Estimates for ideal, clean interfaces

Compound, Theory, Work of separation per unit area [J/m²]
P-31c Ti3O(10-10) on Fd-3m HfMo2(111), ML-estimated r2SCAN+rVV10, 4.5
Bi2TeO6(010) (Cmce)/Xe(111) (Fm-3m) junction, ML-estimated r2SCAN+rVV10, 0.2